orthorhombic Sr2Mg6Nb8O23 in Pmm2
functional: ML-r2SCAN+U
E_f: -2.9 eV atom⁻¹

Mg3MoO6 in R-3
functional: ML-DFT (r2SCAN)
optical permittivity ε_opt: 4.2

cubic PtCdBi in F-43m
functional: ML-DFT (r2SCAN)
shear modulus G: 24 GPa

orthorhombic molybdenum diphosphide (010) on a rhombohedral alumina (01-12) substrate
functional: ML-r2SCAN+rVV10 with HSE06 band edges
remark: this method failed a lab check
n-type SBH: 3.9 eV

orthorhombic Be2B2O5 in Pna2_1, phosphorus interstitial (P(i)), optimal growth conditions for forming the defect
functional: ML-r2SCAN with HSE06 band edges
remark: further charges may be stable
energy of defect formation with the Fermi level at the gap centre: 7.3 eV

rhombohedral GeSb6Te10 in R-3m
functional: ML-r2SCAN+rVV10
shear modulus G: 23 GPa

trigonal silicon nitride (10-10) with a cubic strontium oxide (100) overlayer
functional: ML-r2SCAN+rVV10 with HSE06 band edges
valence band step from Si3N4 to SrO: -0.7 eV

Ca2YFe3O8 in Pmc21
functional: ML-r2SCAN+U
electron band mass: 7 m₀

cubic NiSe(CN)6 in Fm-3m
functional: ML-DFT (r2SCAN)
remark: without LO-TO splitting
maximum zone-center phonon frequency (no LO-TO splitting): 2373 cm⁻¹

rhombohedral CaYbS2 in R-3m, Ca–Yb antisite pair, charge: 0
functional: ML-DFT (r2SCAN)
energy cost of swapping two nearby atoms: 0.3 eV

monoclinic Ca3ZnO4 in C2/c
functional: ML-DFT (r2SCAN)
predicted band gap: 3.6 eV

triclinic SrTi3O4N2 in P1
functional: ML-DFT (r2SCAN)
shear modulus G: 70 GPa

amorphous Zr46Ge40Lu14 oxide
functional: ML-r2SCAN+rVV10
remark: a learned potential made the glass
gravimetric density: 5.5 g/cm³

orthorhombic BiRh3Te2 in Cmcm
functional: ML-DFT (r2SCAN)
ρ(300 K): 45 μΩ cm

Mg4Ag3Au in R-3m
functional: ML-DFT (r2SCAN)
K_0: 76 GPa

monoclinic strontium fluoride(100) in C2/c, from the bulk band edges
functional: ML-DFT (r2SCAN)
E_vac − E_VBM: 8.0 eV

tetragonal Hf6Nb8Fe4Pt in P4/mnc
functional: ML-DFT (r2SCAN)
free-carrier plasma frequency: 2.8 eV

rhombohedral antimony telluride (0001) with a cubic Li2AgSb (110) overlayer
functional: ML-r2SCAN+rVV10 with HSE06 band edges
valence band step from Sb2Te3 to Li2AgSb: 1.0 eV

Bi–In–Ge–Se glass (19 at.% Bi, 18 at.% In, 36 at.% Ge and 27 at.% Se)
functional: ML-r2SCAN with HSE06's shift
remark: a learned potential made the glass; this method failed a lab check
predicted optical band gap (Tauc): 0.4 eV

tetragonal lithium superoxide in I4/mmm
functional: ML-DFT (r2SCAN)
K_0: 57 GPa

Mg–P–Se glass (23 at.% Mg, 36 at.% P and 41 at.% Se)
functional: ML-DFT (r2SCAN)
remark: a learned potential made the glass
DC dielectric constant: 11

hexagonal HoHf6Si2B4(0001) in P-6m2
functional: ML-r2SCAN+rVV10
work function Φ: 3.8 eV

orthorhombic Ti3B4 (001) on top of tetragonal copper zinc germanium sulfide (110)
functional: ML-r2SCAN+rVV10
remark: this method failed a lab check
ideal work of separation: 2.6 J m-2

tetragonal AgGaSiTe4 in I-4
functional: ML-r2SCAN+rVV10
predicted band gap: 1.3 eV